Machine-learning estimates, not calculations

According to surrogate r2SCAN+rVV10, Fm-3m Li2O(111) grown on Pnma Ca3SiO(110) has a W_sep of 0.52 J m-2.
At the surrogate r2SCAN+rVV10 level, Pnma Cr3C2(101) grown on Pm-3m BaMoO3(110) shows a W_sep of 2.49 J m-2.